Estimates for ideal, clean interfaces

According to ML-r2SCAN+rVV10, cubic rhodium (100)/rhombohedral Ca₂PI (101̄4) (remark: this method failed a lab check: work of separation) has an interfacial work of separation of 2.1 J/m².